Estimates, from a fitted model

# ML-estimated fundamental gap [eV]; ML-estimated melting temperature [K]; ML-estimated thermal conductivity k [W/(cm K)]; ML-estimated heat of formation [eV atom⁻¹]; ML-estimated Debye temperature θ_D [kelvin]
orthorhombic GdLiO4Sn (Imma) 4.80 1891 0.037 -2.7 427
AgBO8Se2 3.40 699 0.020 -1.0 286
CsTmSiS3.9Te0.1 3.24 1412 0.009 -1.6 209
Cs2Cu2Se4Sn 1.68 1091 0.0064 -0.79 169
K3TmAs1.92V0.08O8 (P21/m) 4.87 1437 0.019 -2.3 337
BaGe1.7363Si0.0537S3 2.35 1104 0.008 -1.1 232
Ba3Bi2GeSe8 0.95 1258 0.0041 -1.2 183
BiOBr0.4I0.6 1.83 922 0.009 -1.1 156
BaGeTe3 0.61 1054 0.0058 -0.9 148
SbS0.8Se0.2I 1.80 682 0.0077 -0.31 146
H1.8F0.2 12.20 50.8 0.032 -0.15 178
Fe0.9Te0.1As2 0.26 1300 0.067 -0.28 473
La6Ti3O14 4.28 2402 0.033 -3.7 407
Al0.69Ga0.31BiBr6 2.59 520 0.0040 -1.0 123
SnCl4 4.64 290 0.013 -1.1 135
Mn0.06Al0.94N 5.04 2469 0.32 -1.6 873
Si0.97Pb0.03O3 4.37 633 0.064 -2.0 374
Li2SrSnSe4 2.25 1204 0.014 -1.3 219
Cl2F9Sb3 4.63 482 0.010 -2.1 191
O7Pr2Pt2 1.52 1937 0.050 -2.2 412
As2GaLi3 1.48 1257 0.048 -0.69 386
tetragonal Ag5LiTe3 (P42/mnm) 0.61 1057 0.0025 -0.30 151
Hf0.8Ge1.2O4 5.51 1824 0.076 -2.7 556
BaYCu0.25Ag0.75Se3 2.04 1485 0.010 -1.8 219
CsGdS4 2.52 1271 0.011 -1.5 218
La0.34Ca0.66B6 1.01 2649 0.30 -0.45 898
CaMg2FeN3 1.24 1551 0.044 -0.79 514
Ni2S13SrTa2V2 0.64 1224 0.018 -1.0 277
Si0.7Ge0.3O2 7.32 1377 0.052 -2.8 497
ErTi2TaO8 3.74 1957 0.019 -3.4 473
Sn2SbS0.93Se1.07I3 1.55 680 0.0046 -0.39 143
BiO8S2V 2.27 971 0.017 -1.7 338